Surrogate-model predictions

{"compound": "P63/mcm Hf5Si3(10-10) on Fd-3m PrMg2(111)", "method": "estimated r²SCAN+rVV10", "work of separation [J/m²]": 2.48}
{"compound": "tetragonal PbTiO₃ (100) on a Bi₂OS₂ (001) substrate", "method": "estimated r²SCAN+rVV10", "work of separation [J/m²]": 1.21}
{"compound": "Ge₂As₂Te₅ (0001) on a Nd₂O₂S (0001) substrate", "method": "estimated r²SCAN+rVV10", "work of separation [J/m²]": 0.48}
{"compound": "KTaO₃ (110) on a CuScO₂ (11-20) substrate", "method": "estimated r²SCAN+rVV10", "work of separation [J/m²]": 1.32}
{"compound": "Pm-3m NdB6(111) on I4/mcm Ta2Si(112)", "method": "estimated r²SCAN+rVV10", "work of separation [J/m²]": 3.3}
{"compound": "Pb (100) on a Ta₂GaC (0001) substrate", "method": "estimated r²SCAN+rVV10", "work of separation [J/m²]": 2.54}